## Rb3La2BiSe6 in C2/m
ML-r2SCAN + SOC results
valence-band spin-splitting coefficient α: 0.0000 eV Å

## Hf4AgC3 in P63/mmc
ML-r2SCAN meta-GGA results
Pugh's ductility index (B/G): 1.92